# Estimates from a network trained on simulations for known or invented materials (not simulated directly)

compound, space group, functional, lowest photon energy with direct absorption coefficient α_dir ≥ 10 μm⁻¹ [eV]
Sr6Co3FeO12, "C2, monoclinic", ML-r2SCAN+U shifted to the HSE06 gap, 3.14
Sr4Pa3LiN8, "R-3m, rhombohedral", ML-r2SCAN shifted to the HSE06 gap, 3.21
Ba2Y2HgIrO8, "Pnma, orthorhombic", ML-r2SCAN shifted to the HSE06 gap, 2.19
Rb5InICl7, F222, ML-r2SCAN shifted to the HSE06 gap + spin-orbit coupling, 5.07
InYVCl6, P312, ML-r2SCAN+U+rVV10 shifted to the HSE06 gap, 4.58
ordered ZnZr0.75Ti0.25O3, "I4mm, tetragonal", ML-r2SCAN shifted to the HSE06 gap, 5.22
PbZn2F6, I4122, ML-r2SCAN shifted to the HSE06 gap, 6.44
Mn2Nb9InO27, "C2/c, monoclinic", ML-r2SCAN shifted to the HSE06 gap, 4.08
Ge12H16Bi2O4, P-1, ML-r2SCAN+rVV10 shifted to the HSE06 gap, 2.55
Ba12Te6PbSe2S5, P-1, ML-r2SCAN+rVV10 shifted to the HSE06 gap, 3.09
C13H15CuOS2, P21, ML-r2SCAN+rVV10 shifted to the HSE06 gap, 3.78
Ba4SrS5, Immm, ML-r2SCAN+rVV10 shifted to the HSE06 gap, 3.71
Sr3NpPu2O9, C2/m, ML-r2SCAN shifted to the HSE06 gap, 2.75
C14H14ClN, "P-1, triclinic", ML-r2SCAN+rVV10 shifted to the HSE06 gap, 4.46
HfInGa2Cl4F4, P1, ML-r2SCAN+rVV10 shifted to the HSE06 gap, 3.79
C6H12Cl2GeTe2, "Cmc21, orthorhombic", ML-r2SCAN+rVV10 shifted to the HSE06 gap, 2.88